Machine-learning estimates, not calculations

[ML-predicted HSE06] monoclinic ZrO2 (P21/c), In on Zr's site next to Nb on Zr's site (remark: shallow levels aren't counted): depth of the -1/-2 level below the CBM = 0.58 eV
[estimated HSE06] In0.5Ga0.5As, with In and Ga in alternate (001) planes (the real alloy is mostly random), Cd substituting for In next to a Li atom at an interstitial site: charge-neutral pair binding energy = 1.01 eV
[estimated HSE06] β-Ga2O3, one La atom in place of a host Ga atom in the first coordination shell of one Al atom in place of a host Ga atom (remark: shallow levels aren't counted): thermodynamic +1/0 level above the valence band = 0.6 eV
[ML-estimated HSE06] Hf0.5Zr0.5O2 in hafnia's polar orthorhombic form, with Hf and Zr in alternate (001) planes, Hf_Zr-Y_Zr complex (remark: shallow levels aren't counted): thermodynamic charge transition level (-1/-2) from the valence band = 5.49 eV
[ML-estimated HSE06] B4 ZnO, K replacing a Zn atom next to Li substituting for Zn (remark: shallow levels aren't counted): thermodynamic charge transition level (-1/-2) from the valence band = 1.12 eV
[estimated HSE06] wurtzite GaN (P63mc), S on N's site next to interstitial Be: binding energy (positive if they attract) (between neutral defects) = -0.38 eV
[estimated HSE06] c-Si, C_i interstitial next to a Cr_i interstitial (remark: shallow levels aren't counted): +1/0 charge-state transition energy above the VBM = 0.25 eV
[surrogate HSE06] zinc-blende InP, Al on In's site next to Se on P's site: binding energy (positive if they attract) (between neutral defects) = -0.05 eV
[ML-estimated HSE06] wurtzite AlN, N_i interstitial beside a Be_Al substitution: energy released by the reaction Be_Al(0) + N_i(+1) → Be_Al–N_i(+1) = 2.02 eV
[estimated HSE06] hexagonal GeO2, Mn_Ge-Si_O pair (remark: shallow levels aren't counted): energy of the +4/+3 transition above the valence band top = 0.87 eV
[ML-HSE06] litharge-type SnO, interstitial Pd atoms [0]: migration enthalpy = 0.69 eV
[ML-estimated HSE06] zinc-blende GaAs, F on As's site next to Se on As's site: charge-neutral pair binding energy = 0.48 eV
[estimated HSE06] monoclinic HfO2 (P21/c), P on Hf's site next to Sr on Hf's site: pair binding energy (P_Hf(-3) + Sr_Hf(-2) → P_Hf–Sr_Hf(-5)) = -0.68 eV
[ML-HSE06] 4H-SiC, C_i defect in the first coordination shell of substitutional Ge on the C site: complex binding energy with E_F at mid-gap = 0.56 eV
[ML-HSE06] TiO2 (I41/amd), As in interstitial configuration [+3], anatase: energy barrier for diffusion (excluding formation) = 1.41 eV
[ML-r2SCAN] Y2O3, interstitial Ar atom in the 0 charge state, bixbyite: kinetic barrier to long-range diffusion = 1.71 eV
[surrogate r2SCAN] ZnTe, interstitial Al atom with charge +1, zinc-blende: hopping barrier for long-range diffusion = 1.01 eV
[surrogate HSE06] rutile SnO2 (P42/mnm), In on Sn's site next to Zr on Sn's site: binding energy (positive if they attract) (Fermi level at mid-gap) = 0.12 eV
[ML-estimated HSE06] sinoite (Si2N2O), complex of Ga on the Si sublattice and a vacancy on the Si sublattice at nearest-neighbour separation: binding energy (positive if they attract) (Ga_Si(-1) + v_Si(+1) → Ga_Si–v_Si(0)) = 1.17 eV
[surrogate HSE06] bixbyite In2O3, Be_In substitution beside a Be_In substitution (remark: shallow levels aren't counted): (-1/-2) level measured from the valence band maximum = 1.81 eV
[ML-predicted HSE06] BN (F-43m), first-neighbour pair formed by one W atom in place of a host B atom and the Cr_i defect (remark: shallow levels aren't counted): 0/-1 charge-state transition energy above the VBM = 4.96 eV
[surrogate HSE06] α-Al2O3 (R-3c), substitutional Ga on the O sublattice beside Br in place of one O atom (remark: shallow levels aren't counted): +2/+1 thermodynamic level (from VBM) = 3.27 eV
[estimated HSE06] alpha-quartz SiO2 (P3221), As at an O site paired with an extra, interstitial Cu atom: binding energy for As_O(+1) + Cu_i(+2) → As_O–Cu_i(+3) = -0.75 eV
[ML-r2SCAN] ZrSiO4, S_O–V_O pair in charge state -2, zircon-type: migration barrier = 4.23 eV
[estimated HSE06] wurtzite BeO (P63mc), one Se atom in place of a host O atom paired with a single Mg atom replacing Be at nearest-neighbour distance: binding energy of the neutral pair = 0.11 eV
[surrogate HSE06] CaF2 (Fm-3m), Ba_Ca-N_i complex: binding energy (positive if they attract) (Ba_Ca(+1) + N_i(+2) → Ba_Ca–N_i(+3)) = 0.29 eV
[ML-estimated HSE06] beta-Si3N4, Sc substituting for Si paired with C substituting for N at nearest-neighbour distance: neutral-state association energy = 1.22 eV
[ML-estimated HSE06] rhombohedral LaAlO3, Mg on La's site next to Ti on La's site (remark: shallow levels aren't counted): -1/-2 level relative to the VBM = 4.65 eV
[ML-predicted HSE06] zinc-blende BAs, missing B atom beside a Mg_B substitution: pair binding energy at total charge 0 = 1.18 eV
[ML-HSE06] bulk 2H-MoS2, Ge_Mo-Si_S complex: binding energy (positive if they attract) (Ge_Mo(0) + Si_S(0) → Ge_Mo–Si_S(0)) = 0.87 eV
[surrogate HSE06] zinc-blende GaSb (F-43m), Ba_Ga-Ga_Sb complex: complex binding energy, Ba_Ga(-1) + Ga_Sb(0) → Ba_Ga–Ga_Sb(-1) = 0.67 eV
[estimated r2SCAN] C (Fd-3m), 0 state of Fe atom at an interstitial site, diamond-cubic: kinetic barrier to long-range diffusion = 1.88 eV